ML estimates for materials that may not exist.

At the ML-r2SCAN meta-GGA level, NbRbS₂F₂ (No. 7) shows a high-frequency relative permittivity of 3.95.

At the ML-HSE06 hybrid DFT level, substitutional vanadium on the Bi site in Bi₄Ni₄Hf₃ (No. 121) (remark: further charges may be stable) shows a (0/+) defect level above the top of the valence band of 0.01 eV.